Estimates from a network trained on simulations for known or invented materials.

Ac6Pr4Ti5O25 (P63/mmc), (0001) surface by an ML model of the study of adsorption in HSE06+D4 (starting from r2SCAN's structures) -> energy change on oxygen adsorption using the HSE06 hybrid functional with Grimme's D4 dispersion 2.84 eV
Y2Zn5Cu9Si4 (P-4m2), (112) facet by ML-RPBE -> nitrogen adsorption energy calculated with the RPBE functional -0.16 eV
LuRu (Pm-3m), (110) surface by ML-RPBE -> DFT-RPBE CO adsorption energy -2.46 eV
Al2Cu3 (Cmcm), (010) facet by ML-r²SCAN -> ΔE_OH* (r2SCAN) -1.23 eV
Fe2Ni5Pt (I4/mmm), (001) surface by an ML model of the study of adsorption in HSE06 (starting from r2SCAN+rVV10's structures) -> energy of sulfur adsorption with the Heyd–Scuseria–Ernzerhof (HSE06) functional -2.29 eV
MnFe3N4 (Pmc21), (210) facet by an ML model of the study of adsorption in HSE06+D4 (starting from r2SCAN's structures) -> energy change on hydrogen adsorption using the HSE06 hybrid functional with Grimme's D4 dispersion -0.98 eV
Cs2K2BeSb2 (Imm2), (150) facet by ML-RPBE -> DFT-RPBE OH adsorption energy -0.78 eV
FeSb (P6/mmm), (0001) facet by ML-RPBE -> DFT-RPBE OH adsorption energy -0.15 eV
Be8GaSn7As16 (I-4), (101) facet by an ML model of the study of adsorption in HSE06+D4 (starting from r2SCAN's structures) -> energy change on nitrogen adsorption using the HSE06 hybrid functional with Grimme's D4 dispersion 0.02 eV
AlGa3Si2Ni10 (Pbam), (211) facet by ML-RPBE -> DFT-RPBE OH adsorption energy -0.42 eV
Fe2NiAl (P4/mmm), (111) surface by ML-RPBE -> oxygen adsorption energy calculated with the RPBE functional -0.57 eV
W3RhB3 (Cmcm), (130) surface by an ML model of the study of adsorption in HSE06+D4 (starting from r2SCAN's structures) -> energy change on oxygen adsorption using the HSE06 hybrid functional with Grimme's D4 dispersion -1.56 eV